# Output of a DFT surrogate for known or invented materials (not simulated directly)

Task: estimate the ML-HSE06 with spin–orbit coupling result for AlAs1−xSbx (x = 0.3125)/InAs1−xPx (x = 0.8125), coherently strained to (001)-oriented MgS0.75Te0.25 (remark: this method failed a lab check).
Answer: hole barrier from the first layer into the second 0.19 eV

Q: What does ML-HSE06 with spin–orbit coupling give for HgxMg1−xTe (x = 0.4375)/InxAl1−xSb (x = 0.625), coherently strained to (110)-oriented InAs0.3125Sb0.6875 (remark: this method failed a lab check)?
A: The hole barrier from the first layer into the second is -0.68 eV.

Q: What does ML-HSE06 with spin–orbit coupling give for InP/ZnS1−xTex (x = 0.6875), coherently strained to (001)-oriented InSb (remark: this method failed a lab check)?
A: The hole barrier from the first layer into the second is -0.07 eV.

Q: What does ML-HSE06 with spin–orbit coupling give for InxAl1−xAs (x = 0.125)/CdxMg1−xSe (x = 0.3125), coherently strained to (001)-oriented InP (remark: this method failed a lab check)?
A: The hole barrier from the first layer into the second is 1.17 eV.

Task: estimate the ML-HSE06 with spin–orbit coupling result for AlSb/InxAl1−xAs (x = 0.0625), coherently strained to (110)-oriented GaSb (remark: this method failed a lab check).
Answer: hole barrier from the first layer into the second 0.47 eV

Task: estimate the ML-HSE06 with spin–orbit coupling result for GaAs1−xPx (x = 0.125)/In0.6875Ga0.3125As0.375P0.625, coherently strained to (110)-oriented AlAs0.75P0.25 (remark: this method failed a lab check).
Answer: hole barrier from the first layer into the second -0.01 eV

Task: estimate the ML-HSE06 with spin–orbit coupling result for Ge/GaAs1−xPx (x = 0.4375), coherently strained to (001)-oriented GaAs (remark: this method failed a lab check).
Answer: hole barrier from the first layer into the second 0.69 eV

Q: What does ML-HSE06 with spin–orbit coupling give for In0.1875Al0.1875Ga0.625N/AlxGa1−xN (x = 0.125), coherently strained to (0001)-oriented ZnO (remark: this method failed a lab check)?
A: The hole barrier from the first layer into the second is 0.06 eV.

Q: What does ML-HSE06 with spin–orbit coupling give for AlP1−xSbx (x = 0.4375)/In0.0625Al0.1875Ga0.75As0.5P0.5, coherently strained to (001)-oriented GaAs (remark: this method failed a lab check)?
A: The hole barrier from the first layer into the second is 0.29 eV.

Q: What does ML-HSE06 with spin–orbit coupling give for GaAs0.125Sb0.875/AlSb on In0.9375Ga0.0625As(110) (remark: this method failed a lab check)?
A: The hole barrier from the first layer into the second is 0.32 eV.

Q: What does ML-HSE06 with spin–orbit coupling give for InxGa1−xP (x = 0.5)/GaAs1−xPx (x = 0.625), coherently strained to (001)-oriented AlP (remark: this method failed a lab check)?
A: The hole barrier from the first layer into the second is -0.09 eV.

Q: What does ML-HSE06 with spin–orbit coupling give for AlxGa1−xAs (x = 0.0625)/Al0.625Ga0.375As0.4375Sb0.5625, coherently strained to (001)-oriented In0.25Al0.75Sb (remark: this method failed a lab check)?
A: The hole barrier from the first layer into the second is 0.14 eV.